Formula & Space group & Method & ε$_{s}$ \\
\hline
CdAg$_{2}$GeS$_{4}$ & Pna2$_{1}$, orthorhombic & ML-r²SCAN and r²SCAN+rVV10 & 9.0 \\
Zn$_{8}$O$_{7}$S & F$\bar{4}$3m, cubic & ML-r²SCAN & 9.1 \\
SnMgSr$_{2}$O$_{5}$ & Cmc2$_{1}$, orthorhombic & ML-r²SCANh & 13.4 \\
GaSbO$_{4}$ & P2$_{1}$2$_{1}$2, orthorhombic & ML-r²SCAN+rVV10 and HSE06 & 12.0 \\
MnCaN$_{2}$ & P2$_{1}$/c, monoclinic & ML-r²SCAN+U and HSE06 & 22.4 \\
U$_{2}$Gd$_{2}$O$_{9}$ & P$\bar{1}$, triclinic & ML-r²SCAN and HSE06 & 18.8 \\
TiScBr$_{3}$Cl$_{3}$ & F222, orthorhombic & ML-r²SCAN+U, with HSE06's ε∞ & 7.2 \\
C$_{10}$H$_{4}$Br$_{2}$N$_{4}$S$_{4}$ & P2$_{1}$/c, monoclinic & ML-r²SCAN & 5.23 \\
CuGeCl$_{6}$ & P$\bar{1}$, triclinic & ML-r²SCAN and HSE06 & 5.25 \\
CrZrK$_{3}$Te$_{5}$S$_{4}$ & P$\bar{1}$, triclinic & ML-r²SCAN & 16.1 \\
Ga$_{4}$GeSe$_{7}$ & Pc, monoclinic & ML-r²SCAN & 12.0 \\
Sr$_{2}$As$_{2}$O$_{7}$ & Imma, orthorhombic & ML-HSE06 & 17.9 \\
VTeO$_{3}$F & Pnma, orthorhombic & ML-r²SCAN+U and HSE06 & 12.8 \\
Ba2Sr2NbAl2SbO12 & Fm-3m & ML-r²SCANh & 22.6 \\
Sr2V2O7 & C2/m & ML-r²SCAN & 8.7 \\
Pb$_{2}$CaBa$_{3}$O$_{6}$ & P$\bar{3}$m1, trigonal & ML-r²SCAN & 16.9 \\
β-SrGeP$_{2}$O$_{8}$ & - & ML-r²SCAN & 9.4 \\
Li2FeN6 & R-3m & ML-HSE06 & 12.0 \\
HfTiTl$_{2}$SbRhO$_{11}$ & P2$_{1}$/c, monoclinic & ML-r²SCAN & 30.8 \\
K2BaTiS5 & P21 & ML-r²SCAN & 11.0 \\
HfUSe2O9 & P-3 & ML-r²SCAN and HSE06 & 11.0 \\
K2MoO4 & Fd-3m & ML-r²SCAN+U and HSE06 & 6.41 \\
LuBO3 & R-3c & ML-HSE06 & 11.1 \\
PbCo$_{2}$H$_{3}$P$_{3}$O$_{9}$ & Cm, monoclinic & ML-r²SCAN+U and HSE06 & 11.9 \\
SiAs$_{2}$S$_{5}$ & P$\bar{1}$, triclinic & ML-r²SCAN and r²SCAN+rVV10 & 7.7 \\
Ca2ScVO6 & P21/c & ML-r²SCAN+U and HSE06 & 84 \\
Si7Se2S2 & I-42m & ML-r²SCAN and r²SCAN+rVV10 & 9.9 \\
Sr2Al2O5 & Pbca & ML-r²SCANh & 9.8 \\
Mo$_{3}$InZn$_{3}$LiS$_{12}$ & I$\bar{4}$, tetragonal & ML-r²SCAN and r²SCAN+rVV10 & 10.1 \\
C$_{2}$H$_{7}$N$_{7}$O$_{3}$ & Fdd2, orthorhombic & ML-r²SCAN and r²SCAN+rVV10 & 4.19 \\
Cd$_{3}$Li$_{2}$Se$_{4}$ & P$\bar{4}$3m, cubic & ML-r²SCAN+rVV10 & 9.1 \\
ZrSn3O8 & P2 & ML-r²SCAN & 14.1 \\